Output of a DFT surrogate for real and hypothetical materials:

We ran ML-r²SCAN on Y3Te2Se in C2/m and found that its interband contribution to ε$_2$ at 5 eV is 8.48.
When Cu$_2$Rh intermetallic in Fd$\bar{3}$m is calculated with ML-r²SCAN, the interband contribution to ε$_2$ at 5 eV is 5.40.
When Ir$_2$PdGa$_8$ intermetallic in P4/mmm is calculated with ML-r²SCAN, the interband contribution to ε$_2$ at 5 eV is 8.6.
When ScBeMn intermetallic in F$\bar{4}$3m is calculated with ML-r²SCAN, the interband contribution to ε$_2$ at 5 eV is 6.99.
We ran ML-r²SCAN on Mg$_2$Pd$_5$Sr intermetallic in Pbam and found that its interband contribution to ε$_2$ at 5 eV is 4.41.
We ran ML-r²SCAN on La2ZrGa6 in Fm-3m and found that its interband contribution to ε$_2$ at 5 eV is 9.8.
We ran ML-r²SCAN on SrCaHf$_3$ intermetallic in Cmcm and found that its interband contribution to ε$_2$ at 5 eV is 4.17.
We ran ML-r²SCAN on La$_2$Y$_4$Zn$_3$P$_9$Rh$_{21}$ in R$\bar{3}$m and found that its interband contribution to ε$_2$ at 5 eV is 8.01.